Source of all values: a machine-learned model estimating the named method's output, not calculations or measurements. Some random noise has been added.

Estimated r2SCAN segregation energy (minimum dopant energy over interface sites minus its energy within the semiconductor) for substitutional Te on the Si site sitting between the VSi2 (CrSi2 type) film and the Si (110) surface (remark: an idealized interface): about -1.9 eV.
Property: interface segregation energy; system: a single Ta interstitial at the buried interface of Cu-covered Si (111) (remark: an idealized interface); estimated r2SCAN value: -1.4 eV.
Question: For the Mo (110)/KCl (001) boundary decorated with a sheet density of 1.1e15 B atoms per cm² (remark: this method failed a lab check: a work of adhesion's change between two substrates), what is the relaxed adhesion energy (work per area to split the interface, minimized over which surface keeps the impurity) in estimated r²SCAN+rVV10? Answer: about 0.4 J/m².
The predicted relaxed separation work (lower of the values for leaving the impurity on the film or on the substrate) for a layer of Ca (001) on a substrate of B-terminated ZrB2 (0001) with 2.9 atoms of C per square nanometre sandwiched between them (remark: this method has passed no lab check, and failed one on pairs that react), using estimated r²SCAN+rVV10, is 3.5 J/m².
For a Cu dopant on a Ga site neighboring Mn in an interstitial position in GaSb, the binding energy for neutral defects (positive = bound) expected from estimated HSE06 is 1.90 eV.
For the complex formed by substitutional S and the Cl interstitial in Si, estimated HSE06 gives the E_bind for neutral pair from neutral constituents (positive means attraction) as about 1.85 eV.
Using estimated HSE06, we find that the binding energy Eb (neutral pair from neutral constituents, energy cost of separating the pair) for Bi on Si's site next to Co on Si's site in diamond cubic Si (Fd-3m) is 1.7 eV.
According to estimated r2SCAN, the dopant segregation energy for PtGe on Si (111) with the Pd_i defect at the interface (remark: an idealized interface) equals -1.7 eV.
